Learned estimates of DFT results for real and hypothetical materials (not simulated directly).

With an ML model of a dielectric-dependent hybrid+SOC, we obtain for β-Ga1.5Al0.5O3/β-Ga1.25Y0.75O3, coherently strained to (001)-oriented β-Al0.5Ga1.5O3 (remark: this method failed a lab check) a conduction band step from β-Al0.5Ga1.5O3 to β-Y0.75Ga1.25O3 of 0.32 eV.

With ML-r²SCAN+U+rVV10, we obtain for the (1 1 0) orthorhombic Ge2Mn3O8 surface [Pmn21, orthorhombic] a VBM depth below vacuum of 6.19 eV.

With ML-DFT-r2SCAN, we obtain for triclinic Na7BaLu8O15N [P1, triclinic] a rigidity modulus of 63 GPa.

Calculations on Sr0.5Pb0.5Hf0.25Ge0.75O3/YIn0.25Al0.75O3, coherently strained to (001)-oriented Sr0.5Pb0.5Hf0.25Ge0.75O3 with an ML model of a dielectric-dependent hybrid+SOC (remark: this method failed a lab check) yield a valence band step from YAl0.75In0.25O3 to Sr0.5Pb0.5Hf0.25Ge0.75O3 of 0.91 eV.

With ML-r²SCAN+rVV10 with HSE06 band edges, we obtain for a beryllium oxide (10-10)/zinc diarsenide (100) junction a valence band step from ZnAs2 to BeO of -4.43 eV.

With ML-r²SCAN+rVV10, we obtain for P-3m1 SrMg2As2(10-11) on C2/c Ta2O5(100) (remark: this method failed a lab check) a W_sep of 0.79 J/m².

Calculations on W on Sc's site in ScAl7N8 [Cm] with ML-r²SCAN with HSE06 band edges (remark: further charges may be stable) yield an acceptor ionization energy (-/0) of 4.61 eV.

Calculations on Pb(111) on CaWO4(001) (scheelite structure) with ML-r²SCAN+rVV10 with HSE06 band edges yield an n-type barrier height of 0.99 eV.

Calculations on the neutral zirconium vacancy (VZr) in orthorhombic Ba3ZrF10 [Cmcm, orthorhombic] (Zr-rich) with ML-DFT-r2SCAN yield a ΔEf of 16.49 eV.

With ML-DFT-r2SCAN, we obtain for the (As_Y + Y_As) defect complex in orthorhombic Y6C4As [Cmcm, orthorhombic] (charge: 0) a formation energy of a pair of neighbouring anti-site defects of 6.23 eV.

Calculations on orthorhombic Ho2BeAl2Ti7 [Amm2, orthorhombic] with ML-DFT-r2SCAN yield a resistivity ρ at 300 K of 142 μΩ-cm.

With an ML model of a learned potential, we obtain for non-crystalline Y0.41Si0.38La0.21O1.381N0.206 a dens. of 4.64 g cm⁻³.

With an ML model of the study of a defect (r²SCAN, against HSE06's band edges, with one trapped carrier's self-interaction removed), we obtain for zinc in an interstitial position (Zn_i) in monoclinic gallium orthotantalate [P2/c, monoclinic] (remark: further charges may be stable) a defect formation energy E_f (EF at midgap, most favorable chemical potentials) of 0.45 eV.

Calculations on sulfur on the chlorine site (SCl) in hexagonal LaCeH2Cl4 [P-6m2, hexagonal] with an ML model of the study of a defect (r²SCAN+rVV10, against HSE06's band edges, with one trapped carrier's self-interaction removed) (remark: further charges may be stable) yield a defect formation energy E_f (EF at midgap, most favorable chemical potentials) of 1.30 eV.

With ML-DFT-r2SCAN, we obtain for crystalline Ti3ScN4 on a-ZrO2, with 4.5 interfacial O atoms per nm² (remark: a learned potential made the glass) a work per unit area to separate the interface without relaxation of 5.03 J/m².

Calculations on a gallium (010) coating on lithium aluminate (100) (γ-LiAlO2 type) with ML-r²SCAN+rVV10 with HSE06 band edges yield an n-type barrier height of 2.87 eV.

Calculations on antimony on the germanium site (SbGe) in trigonal BaCu2GeS4 [P3121, trigonal] with ML-DFT-HSE06 (remark: further charges may be stable) yield an acceptor ionization energy (-/0) of 1.50 eV.

Calculations on non-crystalline (ZnO)0.75(SnO2)0.17(WO3)0.08 with ML-r²SCAN with HSE06's shift (remark: a learned potential made the glass; this method failed a lab check) yield a predicted band gap energy by the Tauc method of 2.78 eV.

Calculations on monoclinic SrZnGa2S5 [Cm, monoclinic] with ML-r²SCAN+U and HSE06 yield a high-frequency dielectric constant ε∞ of 4.97.

With ML-HSE06+SOC, we obtain for MgTe0.0625S0.9375/Ga0.25Al0.75As, coherently strained to (001)-oriented InP (remark: this method failed a lab check) a valence band step from Al0.75Ga0.25As to MgS0.9375Te0.0625 of -1.54 eV.

Calculations on orthorhombic Ni4IrB6 [Cmmm, orthorhombic] with ML-DFT-r2SCAN (remark: without LO-TO splitting) yield an ω_max(Γ) of 864 cm^-1.

With an ML model of a dielectric-dependent hybrid+SOC, we obtain for lead zirconate/LaIn0.5Sc0.5O3, coherently strained to (001)-oriented LaYO3 (remark: this method failed a lab check) a conduction band step from PbZrO3 to LaSc0.5In0.5O3 of 2.09 eV.

With ML-HSE06+D3, we obtain for orthorhombic NaGaTe2 [Pmc21, orthorhombic] a predicted energy band gap of 1.15 eV.

Calculations on the (11-23) rhombohedral FeSc(BO3)2 surface [R-3, rhombohedral] with ML-r²SCAN+U yield a surface energy γ of 1.05 J/m².